# Machine-learning estimates for possibly hypothetical materials (not first-principles results)

formula	symmetry	method	Young's modulus [GPa]
AlPd2Mo	Immm	ML-r2SCAN	223
Zn3SSe2	Cc	ML-r2SCAN+rVV10	83